formula  space group  case  method  remark  result
BiAsO3  Cc, monoclinic  (010) face  an ML model of the study of adsorption in HSE06 (starting from r2SCAN's structures)  -  adsorption energy of OH by HSE06 1.6 eV
barium aluminum niobate (Ba2AlNbO6)  P6_3/mmc, hexagonal  (0001) face  ML-r2SCAN  -  ionization potential 4.5 eV
CuPd(110) bonded to strontium molybdate (001)  -  -  ML-r2SCAN+rVV10 with HSE06 band edges  -  electron barrier 1.2 eV
CuZn(110) bonded to ruthenium dioxide (100)  -  -  ML-r2SCAN+rVV10  this method failed a lab check  work of separation 2.0 J/m²
iridium (Ir)  Fm-3m, cubic  dilute solid solution of barium  ML-r2SCAN  -  heat of solution from its element 5.5 eV
cobalt (Co)  I-43m, cubic  dilute solid solution of arsenic  ML-r2SCAN  -  heat of solution from its element -0.1 eV
Ga7LaN8  Cm, monoclinic  -  ML-r2SCAN  -  mean linear thermal expansion at 300 K 5 ppm/K
amorphous SiYTiON (17.9 at.% Si, 15.3 at.% Y, 4.1 at.% Ti, 53.9 at.% O and 8.8 at.% N)  -  -  ML-HSE06  a learned potential made the glass  predicted gap with tail states 3.9 eV
ZrPTe  P4/nmm  -  ML-PBEsol  -  resistivity at 300 K 22 μΩ cm
HfMg2PoN4  P2/m, monoclinic  -  ML-r2SCAN  -  mean electron mass 0.4 electron masses
Rh5TiZn2P2  P4/mbm, tetragonal  zinc–titanium anti-site defect pair, charge: 0  ML-r2SCAN  -  energy to exchange two nearby atoms 0.6 eV
Ti3Sm2BaO10  Cmcm, orthorhombic  -  ML-HSE06  -  electronic permittivity 4.5
Zr2CsN3  I4/mmm, tetragonal  -  ML-r2SCAN  -  energy of formation -1.5 eV per atom
crystalline Ti3AlN4 on amorphous HfO2 with 7 O/nm² between them  -  -  ML-r2SCAN  a learned potential made the glass; this method failed a lab check  effective work function 5.3 eV
ordered Cs0.75Rb0.25PuTe3Au  Cmcm, orthorhombic  (010) face  ML-r2SCAN  -  work function 2.9 eV
IrInP6  Pn-3  (110) surface  ML-RPBE  -  adsorption energy of O by RPBE 0.0 eV
Mo4Cu2Sc3CaP2  R-3, rhombohedral  (0001) face  ML-r2SCAN  -  surface energy 1.1 J/m²
In0.5Ga0.5As0.9375P0.0625/In0.1875Al0.75Ga0.0625As0.4375Sb0.5625 heterojunction on InP(001)  -  -  ML-HSE06 + spin-orbit coupling  this method failed a lab check  hole barrier from the first layer into the second -0.2 eV
YTlC4N4  I4_1/a, tetragonal  (001) face  ML-r2SCAN  -  ionization potential 7.0 eV
Fe2P-type palladium silicide  -  (11-21) face  an ML model of the study of adsorption in HSE06+D4 (starting from r2SCAN+rVV10's structures)  -  adsorption energy of O by HSE06+D4 0.1 eV
AuYSi  Imm2, orthorhombic  -  ML-r2SCAN  -  plasma frequency 2.7 eV
Zr3Co2GeC3  P4/mmm  -  ML-r2SCAN  -  predicted band gap 0.0 eV
CoTi9NaH7  Pmm2, orthorhombic  -  ML-PBEsol  -  bulk modulus 102 GPa
Ga2RbCsAs2O7  Imm2, orthorhombic  T = 300 K  ML-r2SCAN+U  -  isotopically pure lattice thermal conductivity 1.2 W/(m K)
amorphous aluminum silicon yttrium titanium oxide (Si/(Al+Si+Y+Ti) = 0.35, Y/(Al+Si+Y+Ti) = 0.08, Ti/(Al+Si+Y+Ti) = 0.06)  -  -  ML-r2SCAN  a learned potential made the glass  formation energy -3.1 eV/atom
MnBe4Te5  I-4, tetragonal  -  ML-r2SCAN+rVV10 and PBEsol+U  -  electronic permittivity 7.8
AlAs0.75Sb0.25/In0.3125Al0.6875As0.375Sb0.625 on InP(001)  -  -  ML-HSE06 + spin-orbit coupling  this method failed a lab check  hole barrier from the first layer into the second -0.5 eV
Mo2S3 on c-BN(110)  -  -  ML-r2SCAN  -  interface energy 3.3 J/m²
La2ZnTiO6  P21/c  F on O's site  ML-HSE06  further charges may be stable  transition level above valence band (+1/0) 3.9 eV
cubic indium oxide (110)/tetragonal copper indium diselenide (101) heterostructure  -  -  ML-r2SCAN+rVV10 with HSE06 band edges  -  valence offset (film less substrate) -2.2 eV
tantalum trisulfide (TaS3)  P-1, triclinic  substitutional H on the S site (HS)  ML-r2SCAN+rVV10 with HSE06 band edges  further charges may be stable  transition level above valence band (+1/0) 0.5 eV
Mg15Mn3Cu16As5Au  P4/mmm, tetragonal  -  ML-r2SCAN  -  energy of formation -0.3 eV per atom